Task: estimate the ML-DFT-HSE06 result for Al2SiGe3Bi2Te7 (space group #115).
Answer: optical permittivity ε_opt 14.5

Q: What does ML-DFT-r2SCAN give for CsRbNd2C4O12 (space group #2)?
A: The high-frequency dielectric constant ε∞ (r2SCAN) is 2.71.

Q: What does ML-DFT-r2SCAN give for MgTaVIr3Sb3 (space group #8)?
A: The high-frequency dielectric constant ε∞ (r2SCAN) is 18.7.

Q: What does ML-DFT-r2SCAN give for BiScO3 (space group #161)?
A: The optical permittivity ε_opt is 5.36.

Q: What does ML-DFT-r2SCAN give for AgGaTeS (space group #9)?
A: The high-frequency dielectric constant ε∞ (r2SCAN) is 8.1.

Q: What does ML-DFT-r2SCAN give for ScBiAl2O6 (space group #26)?
A: The high-frequency dielectric constant ε∞ (r2SCAN) is 4.87.

Q: What does ML-DFT-HSE06 give for Sr3RuS5 (space group #62)?
A: The optical permittivity ε_opt is 6.63.

Q: What does ML-DFT-r2SCAN give for Na2YInTeS3 (space group #4)?
A: The high-frequency dielectric constant ε∞ (r2SCAN) is 5.21.

Q: What does ML-r2SCAN+U and HSE06 give for Ca3Mg2Mn(CO3)6 (space group P-1)?
A: The optical permittivity ε_opt is 2.66.

Task: estimate the ML-DFT-HSE06 result for YTaO4 (space group #14).
Answer: optical permittivity ε_opt 4.34

Q: What does ML-DFT-HSE06 give for NaLa(CO3)2 (space group #15)?
A: The optical permittivity ε_opt is 2.69.

Task: estimate the ML-r2SCAN+U+rVV10 and HSE06 result for FeCl2 (space group #12).
Answer: optical permittivity ε_opt 3.36

Task: estimate the ML-DFT-r2SCAN result for BaCa3AlGaO7 (space group #186).
Answer: optical permittivity ε_opt 3.44

Q: What does ML-DFT-HSE06 give for CaFe2O4-type SrSc2O4?
A: The optical permittivity ε_opt is 3.92.

Task: estimate the ML-DFT-r2SCAN result for KTl2PO4 (space group Pmn21).
Answer: high-frequency dielectric constant ε∞ (r2SCAN) 3.87

Task: estimate the ML-r2SCAN+U and PBEsol+U result for Al2Si7Ni14Pb2S24 (space group #9).
Answer: optical permittivity ε_opt 13.4

Task: estimate the ML-DFT-HSE06 result for Ra12Ca3Te19S2 (space group #139).
Answer: optical permittivity ε_opt 6.78

Q: What does ML-r2SCAN+rVV10 and HSE06 give for MoSe4 (space group #1)?
A: The optical permittivity ε_opt is 8.8.

Q: What does ML-PBEsol+U give for Rb3MnO3 (space group P-1)?
A: The optical permittivity ε_opt is 3.56.

Q: What does ML-r2SCAN and r2SCAN+rVV10 give for SrCa2As2 (space group #164)?
A: The optical permittivity ε_opt is 6.41.

Q: What does ML-DFT-HSE06 give for CaGeTe2 (space group #166)?
A: The optical permittivity ε_opt is 11.6.

Q: What does ML-DFT-r2SCAN give for Mg3CdZn2Te6 (space group #1)?
A: The high-frequency dielectric constant ε∞ (r2SCAN) is 6.18.

Q: What does ML-r2SCAN+U and HSE06 give for ZnNiTeWO8 (space group #13)?
A: The optical permittivity ε_opt is 4.39.

Q: What does ML-r2SCAN+U and HSE06 give for NiVTcO7 (space group #198)?
A: The optical permittivity ε_opt is 3.62.